AlPtNb (F-43m, no. 216) | ML-r²SCAN | B<sub>0</sub>: 178 GPa
SrHo(BO3)F2 (P63/m) | ML-r2SCAN+rVV10 | B<sub>0</sub>: 100 GPa
Y<sub>2</sub>SrGeN<sub>4</sub> (Cmcm, no. 63) | ML-r²SCAN | B<sub>0</sub>: 138 GPa
BaLaPd8Si2 (P6/mmm) | ML-r²SCAN | B<sub>0</sub>: 120 GPa
AuAgTi<sub>2</sub> (P4mm, no. 99) | ML-r²SCAN | B<sub>0</sub>: 139 GPa
Nb5Al (Cmmm) | ML-r²SCAN | B<sub>0</sub>: 168 GPa
Ca2Bi2O7 (Fd-3m) | ML-r²SCAN | B<sub>0</sub>: 130 GPa
Ru<sub>20</sub>TaHf<sub>2</sub>B<sub>6</sub> (P3m1, no. 156) | ML-r²SCAN | B<sub>0</sub>: 298 GPa
Hf<sub>2</sub>ZnS<sub>4</sub> (Fd-3m, no. 227) | ML-r²SCAN | B<sub>0</sub>: 95 GPa
PaCo<sub>3</sub>O<sub>6</sub> (P-62c, no. 190) | ML-r2SCAN+U | B<sub>0</sub>: 163 GPa
Al<sub>3</sub>LaGe (I4mm, no. 107) | ML-r²SCAN | B<sub>0</sub>: 75 GPa
Pt<sub>12</sub>NiCuAl<sub>2</sub> (P4/mmm, no. 123) | ML-r²SCAN | B<sub>0</sub>: 246 GPa
LiMnO<sub>5</sub>P (P-1, no. 2) | ML-r2SCAN+U | B<sub>0</sub>: 116 GPa
Hf<sub>12</sub>HGe<sub>4</sub>N<sub>6</sub>Bi (P-6, no. 174) | ML-LDA | B<sub>0</sub>: 186 GPa
Cu<sub>6</sub>TiGeTa<sub>6</sub>O<sub>22</sub> (R-3, no. 148) | ML-r2SCAN+U | B<sub>0</sub>: 211 GPa
Pd2CuZn (Fm-3m) | ML-r²SCAN | B<sub>0</sub>: 169 GPa
Nb<sub>3</sub>Ta<sub>3</sub>Ti (P2<sub>1</sub>/m, no. 11) | ML-r²SCAN | B<sub>0</sub>: 174 GPa
YInC<sub>2</sub> (P-3m1, no. 164) | ML-r²SCAN | B<sub>0</sub>: 94 GPa
CaAl (Pnma) | ML-r²SCAN | B<sub>0</sub>: 38.7 GPa
Cu<sub>2</sub>Cr<sub>2</sub>Ti<sub>2</sub>Mg<sub>7</sub>O<sub>17</sub> (Iba2, no. 45) | ML-r2SCAN+U | B<sub>0</sub>: 161 GPa
Be<sub>2</sub>SbN (P6<sub>3</sub>/mmc, no. 194) | ML-r2SCAN+rVV10 | B<sub>0</sub>: 120 GPa
SnCa<sub>3</sub>Ir<sub>4</sub>K (P4/nmm, no. 129) | ML-r2SCAN+rVV10 | B<sub>0</sub>: 39.0 GPa
In<sub>6</sub>Ti<sub>5</sub> (Immm, no. 71) | ML-r²SCAN | B<sub>0</sub>: 88 GPa
Sb<sub>2</sub>Mo<sub>4</sub>IrO<sub>16</sub> (Ibam, no. 72) | ML-r²SCAN | B<sub>0</sub>: 85 GPa